Tb5Al3 [I4/mcm], (101) surface
functional: ML-r2SCAN meta-GGA
mean of the two principal surface stresses (tension positive): 0.7 N/m

Sn<sub>2</sub>WO<sub>4</sub>(PO<sub>4</sub>)<sub>2</sub> [No. 60], native O interstitial, in the growth limit that most favours this defect
functional: ML-r2SCAN with HSE06 band edges
remark: further charges may be stable
ΔE<sub>f</sub>(q = +1) with the Fermi energy at the VBM: 1.5 eV

ScNi9In2 [R-3m]
functional: ML-r2SCAN meta-GGA
dip position in the reflection spectrum: 447 nm

palmierite-type barium orthophosphate, Ba-site La, in the growth limit that most favours this defect
functional: ML-r2SCAN with HSE06 band edges
remark: further charges may be stable
ΔE<sub>f</sub>(q = +1) with the Fermi energy at the VBM: -3.8 eV

ScHfMn<sub>2</sub>As<sub>2</sub> [No. 107]
functional: ML-r2SCAN meta-GGA
formation energy with SOC: -0.8 eV/atom

HfZrOsPdSb<sub>2</sub> [No. 160]
functional: ML-r2SCAN shifted to the HSE06 gap
photon energy at which the direct absorption coefficient reaches 10 μm⁻¹: 2.2 eV

tellurium tetrabromide (TeBr<sub>4</sub>) [No. 141]
functional: ML-r2SCAN+rVV10
glass limit of κ<sub>lat</sub>: 0.27 W m⁻¹ K⁻¹

Ca<sub>8</sub>RuZn<sub>2</sub> [No. 12]
functional: ML-r2SCAN meta-GGA
Fermi velocity v<sub>F</sub> (rms): 3.0 ×10⁵ m/s

RaGaAtO<sub>6</sub> [No. 149]
functional: ML-r2SCAN meta-GGA
in-plane (ab) hole effective mass: 5 mₑ

Ba<sub>2</sub>CuCdO<sub>2</sub>Te<sub>2</sub> [No. 156]
functional: ML-r2SCAN meta-GGA
vibrational free energy at 1000 K: -450 meV atom⁻¹

Sr5Nb4O15 [P-3m1], (10-13) surface, from the bulk band edges
functional: ML-r2SCAN meta-GGA
EA: 2.7 eV

As<sub>5</sub>H<sub>6</sub>N<sub>3</sub>NaO<sub>7</sub> [No. 11]
functional: ML-r2SCAN+rVV10
hole DOS mass m<sub>dh</sub>: 5 mₑ

MgNb4GeTe8 [P-1]
functional: ML-r2SCAN+rVV10
elastic constant C<sub>66</sub>: 35 GPa

SrIrInSn [No. 160]
functional: ML-r2SCAN meta-GGA
plasmonic FOM (−Re ε/Im ε) at 633 nm: 0.4

NpSc<sub>3</sub>As<sub>2</sub>N<sub>8</sub> [No. 2]
functional: ML-r2SCAN meta-GGA
estimated electronic band gap E<sub>g</sub> with SOC included: 0.8 eV

CaMnF<sub>5</sub> [No. 19], temperature: 300 K
functional: ML-r2SCAN+U
four-phonon scattering as a percentage of all scattering of heat-carrying phonons: 19

Zr<sub>5</sub>In<sub>28</sub>CoTe<sub>35</sub> [No. 47]
functional: ML-r2SCAN meta-GGA
volume-normalised absorption cross-section of a small spherical particle in water over 400–700 nm: 10 μm²/μm³

K2GdIO6 [P21/c]
functional: ML-r2SCAN meta-GGA
splitting between the top valence band and the next same-spin band: 0.00 eV

NbVWRu [No. 216]
functional: ML-r2SCAN meta-GGA
elastic constant C<sub>11</sub>: 467 GPa

C5H5Li2Cl2SeS [P21/c]
functional: ML-r2SCAN + spin-orbit coupling
spin-splitting coefficient α for conduction electrons: 0.000 eV Å

InAuS [No. 68]
functional: ML-r2SCAN shifted to the HSE06 gap
absorption coefficient at 589 nm from direct transitions: 12 per μm

In<sub>x</sub>Ga<sub>1−x</sub>As (x = 0.4375)/GaAs<sub>1−x</sub>Sb<sub>x</sub> (x = 0.1875) heterojunction, strained to GaAs (001)
functional: ML-HSE06 + spin-orbit coupling
estimated band gap E<sub>g</sub> of GaAs<sub>0.8125</sub>Sb<sub>0.1875</sub>: 1.0 eV

Sr2YAsCu2O7 [Ima2]
functional: ML-r2SCAN shifted to the HSE06 gap
n(589 nm): 2.2

LaCO [No. 12]
functional: ML-r2SCAN meta-GGA
elastic constant C<sub>13</sub>: 68 GPa